Surrogate-model predictions

At the estimated HSE06 level, the Mn_Ga-Nb_Ga pair in β-Ga2O3 shows a complex binding energy for total charge +3 of -0.54 eV. At the ML-estimated HSE06 level, a complex of phosphorus on the hafnium site and tellurium at an oxygen site in monoclinic HfO2 in P21/c shows a binding energy (positive if they attract) (P_Hf(+1) + Te_O(+4) → P_Hf–Te_O(+5)) of 1.5 eV. According to estimated HSE06, the 1NN complex of As substituting for N with a single N interstitial in 2H-AlN has an equilibrium binding energy at the valence band's top of 0.75 eV. According to ML-HSE06, an As_O substitution paired with a V_Si vacancy in alpha-quartz SiO2 in P3221 has a binding energy for E_F pinned at the conduction band's bottom of -0.23 eV. According to ML-predicted HSE06, an interstitial Li atom with an extra Ni atom between lattice sites as its nearest neighbour in α-Al2O3 has a binding energy at E_F = the conduction band's bottom of 0.87 eV. According to surrogate HSE06, a Sn atom occupying a Si site beside Ni replacing a Si atom in 4H-SiC has a binding energy for Ni_Si(-2) + Sn_Si(0) → Ni_Si–Sn_Si(-2) of -0.05 eV. At the estimated HSE06 level, a single As atom replacing Ga with a single Ge atom replacing Ga as its nearest neighbour in wurtzite GaN shows a charge-conserving binding energy for As_Ga(0) + Ge_Ga(+1) → As_Ga–Ge_Ga(+1) of 0.14 eV. At the ML-estimated HSE06 level, the Mg-on-Ge substitution as a nearest neighbour of one Ni atom in an interstitial position in rutile GeO2 shows a binding energy (positive if they attract) (between neutral defects) of 5.49 eV. At the estimated HSE06 level, the Lu_Ga-Mg_Zn complex in InGaZnO4 in P2/m (an ordered alloy) shows a binding energy with pair and constituents neutral of 0.01 eV. According to ML-HSE06, one Ga atom in place of a host O atom with a single Ca atom replacing Sn as its nearest neighbour in rutile SnO2 has a neutral binding energy of 4.55 eV. According to surrogate HSE06, the Ge_Ti-Na_Sr complex in antiferrodistortive SrTiO3 has a binding energy (positive if they attract) (Ge_Ti(0) + Na_Sr(-1) → Ge_Ti–Na_Sr(-1)) of -0.14 eV. According to ML-predicted HSE06, the first-neighbour pair formed by Lu substituting for In and substitutional Al on the In site in bixbyite In2O3 has a complex binding energy, Al_In(+1) + Lu_In(0) → Al_In–Lu_In(+1) of 0.12 eV. At the ML-estimated HSE06 level, Sr on Ga's site next to Sr on Ga's site in cubic GaP shows a E_B (neutral) of 0.44 eV. At the ML-HSE06 level, the I_N-Cu_i complex in BN in F-43m shows a neutral complex dissociation energy of 1.98 eV. At the ML-estimated HSE06 level, the N_i defect and one F atom in an interstitial position side by side in diamond cubic Si in Fd-3m shows a binding energy (positive if they attract) (between neutral defects) of 2.43 eV. According to surrogate HSE06, a nearest-neighbor pair of Sr in place of one In atom and Nb at an In site in zinc-blende InP has a neutral binding energy of 1.46 eV.